Estimated by a model fitted to DFT

surrogate r2SCAN+rVV10 predicts that Sn(110)/HfH2(101) has a work of separation of 1.6 J m-2.
surrogate r2SCAN+rVV10 gives the Pb(111)–SrVO3(110) interface (remark: this method has passed no lab check, and failed one on pairs that react) a work of separation of 0.51 J m-2.
surrogate r2SCAN+rVV10 predicts that I4/mcm V5Si3(100) on P63/mmc Ru(10-11) has a work of separation of 5.58 J m-2.
surrogate r2SCAN+rVV10 predicts that PtTe(0001)/Sr2PdO3(001) (remark: this method failed a lab check: work of separation) has a work of separation of 0.57 J m-2.
surrogate r2SCAN+rVV10 gives Ti3InN(111)/HoMg(110) a work of separation of 2.72 J m-2.
surrogate r2SCAN+rVV10 gives Fm-3m Al(110) on Cmcm VB(010) a work of separation of 4.03 J m-2.
surrogate r2SCAN+rVV10 predicts that Cu(100)/ScGe2(021) has a work of separation of 2.83 J m-2.
surrogate r2SCAN+rVV10 predicts that Fm-3m KBr(110) on P21/m PbTi3O7(100) has a work of separation of 0.46 J m-2.
surrogate r2SCAN+rVV10 gives Immm K2PtS2(011) on Cmc21 ZrGeTe4(010) a work of separation of 0.25 J m-2.
surrogate r2SCAN+rVV10 predicts that IrGe(011)/LaN(100) (remark: this method failed a lab check: work of separation) has a work of separation of 2.05 J m-2.
surrogate r2SCAN+rVV10 predicts that Hf3Al3C5(0001)/Ta2GaC(0001) has a work of separation of 3.9 J m-2.
surrogate r2SCAN+rVV10 predicts that TiIr3(110)/Tb2O2Te(103) (remark: this method failed a lab check: work of separation) has a work of separation of 2.25 J m-2.
surrogate r2SCAN+rVV10 predicts that the Ce(111)–Sc-terminated ScB2(11−21) interface (remark: this method has passed no lab check, and failed one on pairs that react) has a work of separation of 2.12 J m-2.
surrogate r2SCAN+rVV10 predicts that YN(100)/Bi2TeO6(010) has a work of separation of 1.85 J m-2.
surrogate r2SCAN+rVV10 gives AlB2-type YSi2(11-20)/Zr5Ge3(0001) a work of separation of 2.73 J m-2.
surrogate r2SCAN+rVV10 predicts that Cr3Si(110)/RbHoSe2(10-14) (remark: this method failed a lab check: work of separation) has a work of separation of 1.6 J m-2.